The numbers that follow are not calculations or measurements: all are machine-learned estimates of what the specified method would give. Some random noise has been added.

In ML-estimated r2SCAN, the dopant segregation energy (best interface site relative to the semiconductor interior, negative if the interface is preferred) associated with one Cu atom in an interstitial position at the interface of amorphous ErLaO3 on Si(001) (remark: an idealized interface; a learned potential made the glass) is -1.0 eV.
ML-estimated HSE06 puts the attachment energy (one extra neutral interstitial joining a neutral cluster, positive if bound) for the C_i defect bound to the Ge4V complex in Si (Fd-3m) at 4.91 eV.
According to ML-estimated r2SCAN, the relaxed film-substrate work of separation for Zr(0001) on Ti-ended aluminium diboride-type TiB2(0001) with N at 0.42 monolayer coverage trapped beneath the film (remark: not checked against measurements) equals 4.4 J/m2.
Density functional theory with ML-estimated HSE06 puts the neutral binding energy (referenced to the two isolated neutral defects, positive if pairing is favoured) for Te at a site normally held by O and O at an interstitial site on neighbouring sites in ZnO (P63mc) at 0.4 eV.
Note that the ML-estimated r2SCAN relaxed film-substrate work of separation for Ag(111) on VSi2(11-21) (C40 structure) with an amount of H equivalent to 0.57 ML between them (remark: not checked against measurements) is 1.48 J/m2.
Note that the ML-estimated r2SCAN solute segregation energy (energy with the dopant at its preferred interface site less that with it in the semiconductor) for N on a host lattice site at the boundary between Si(110) and a film of VGe2 (remark: an idealized interface) is -1.5 eV.
